Estimates, from a fitted model

# ML-estimated Debye temperature θ_D [kelvin]
PrTeP = 258
Mo0.97Rh0.03 = 443
Dy0.75Sm0.25 (R-3m) = 166
HoAl0.95Co0.05Ge = 331
GeS0.95Se1.05 = 193
Ag2Hg3PdS7Sr = 180
GdCuTe3P = 189
Si18H4Eu12In = 290